NaNb0.75Sb0.25O3/NaTa0.75Nb0.25O3 on KNbO3(001) was studied in an ML model of a dielectric-dependent hybrid + spin-orbit coupling (remark: this method failed a lab check), where its hole barrier from the first layer into the second equals -0.03 eV.
Sr$_{2}$CdAs$_{2}$ (space group Cmc2$_{1}$, No. 36) was studied in ML-r2SCAN, where its electronic permittivity by r2SCAN equals 8.9.
Within ML-r2SCAN, Li$_{31}$MnO$_{8}$SeCl$_{15}$ (space group P2, No. 3) is found to have an electronic permittivity by r2SCAN of 2.79.
Within ML-r2SCAN+rVV10 with HSE06 band edges, Ru (0001)/anatase-type TiO$_{2}$ (001) is found to have an electron barrier of 0.42 eV.
Paired Ta-on-V and V-on-Ta antisites in VTaO$_{5}$ (space group Cm, No. 8) (charge: 0) was studied in ML-r2SCAN+U, where its energy to exchange two nearby atoms equals 0.80 eV.
Mg$_{3}$Au$_{5}$ (space group P4/mmm, No. 123) was studied in ML-r2SCAN, where its formation energy equals -0.50 eV per atom.
Sb (0001)/ThO$_{2}$ (110) was studied in ML-r2SCAN+rVV10 with HSE06 band edges, where its electron barrier equals 4.56 eV.
P-4m2 AlInP2(100) [zincblende (110)] on P63mc CuI(0001)A was studied in ML-r2SCAN+rVV10 (remark: this method failed a lab check), where its work of separation equals 0.76 J/m².
Within ML-HSE06, C$_{13}$H$_{12}$ClNO$_{3}$S (space group P$\bar{1}$, No. 2) is found to have a predicted band gap of 4.19 eV.
The (201) surface of Ba4InAgAs4 (space group Pnma) was studied in ML-r2SCAN, where its surface energy equals 0.55 J/m².
BaMg$_{3}$ScGaO$_{7}$ (space group P6$_{3}$mc, No. 186) was studied in ML-GW (G₀W₀@r2SCAN), where its predicted band gap equals 6.12 eV.
Within ML-r2SCAN, amorphous zirconium-germanium-arsenic (54 at.% Zr, 31 at.% Ge and 15 at.% As) (remark: a learned potential made the glass) is found to have a static dielectric constant of 18.6.
Tm$_{5}$Pd$_{4}$Ge$_{10}$ (space group I4$_{1}$22, No. 98) was studied in ML-r2SCAN, where its shear modulus equals 51 GPa.
Within ML-r2SCAN+rVV10 with HSE06 band edges, the Fdd2 Ag$_{2}$O$_{3}$ (010)/I$\bar{4}$2d CuGaS$_{2}$ (101) interface is found to have a valence offset (film less substrate) of -0.81 eV.
Within ML-r2SCAN with HSE06's shift, amorphous Sr-doped ZrO$_{2}$ (16 cation % Sr) (remark: a learned potential made the glass; this method failed a lab check) is found to have a predicted Tauc gap of 5.19 eV.
the RhTe/AlN (0001) interface was studied in ML-r2SCAN, where its interface energy equals 2.00 J/m².